Machine-learning estimates, not calculations

Crystal  Method  Remark  Result
YB2(10-10) (P6/mmm) on Sn(100) (I4_1/amd)  ML-r2SCAN+rVV10  -  ideal work of separation (W_sep) 2.28 J m-2
La4Ti3O12(10-14) (R-3) on Ta3N5(110) (Cmcm)  ML-r2SCAN+rVV10  -  ideal work of separation (W_sep) 1.73 J m-2
Co(0001) (P6_3/mmc) on BaTiO3(100) (P4mm)  ML-r2SCAN+rVV10  this method failed a lab check: work of separation  ideal work of separation (W_sep) 1.66 J m-2
Pb(111) on RhSi(110) (FeSi structure)  ML-r2SCAN+rVV10  this method has passed no lab check, and failed one on pairs that react  separation work 1.34 J m-2